Estimated by a model fitted to DFT

- MoB (001) [I4<sub>1</sub>/amd]/TbTe (100) [Fm-3m] stack: ML-predicted r2SCAN+rVV10 work of separation 1.92 J m⁻²
- K2PtCl4 (100) with a PtTe (0001) overlayer: ML-predicted r2SCAN+rVV10 (remark: this method failed a lab check: work of separation) work of separation 0.22 J m⁻²
- Bi (01-12) [R-3m]/TiSi<sub>2</sub> (111) [Fddd] stack: ML-predicted r2SCAN+rVV10 work of separation 0.96 J m⁻²
- BaBr<sub>2</sub> (001) [Pnma]/ScAlN<sub>2</sub> (010) [Pmc2<sub>1</sub>] [wurtzite (10-10)] stack: ML-predicted r2SCAN+rVV10 work of separation 0.97 J m⁻²
- Os (0001) on a ZnTiO<sub>3</sub> (0001) (ilmenite structure) substrate: ML-predicted r2SCAN+rVV10 (remark: this method failed a lab check: a work of adhesion's change between two substrates) work of separation 1.29 J m⁻²
- Bi<sub>2</sub>SiO<sub>5</sub> (110) [Cmc2<sub>1</sub>]/TiO<sub>2</sub> (112) [I4<sub>1</sub>/amd] stack: ML-predicted r2SCAN+rVV10 work of separation 0.56 J m⁻²
- ZrGe (110) [Pnma]/Pd<sub>4</sub>Se (110) [P-42<sub>1</sub>c] stack: ML-predicted r2SCAN+rVV10 work of separation 3.57 J m⁻²
- Bi (01-12) [R-3m]/Li<sub>3</sub>Sb (110) [Fm-3m] stack: ML-predicted r2SCAN+rVV10 (remark: this method failed a lab check: work of separation) work of separation 0.65 J m⁻²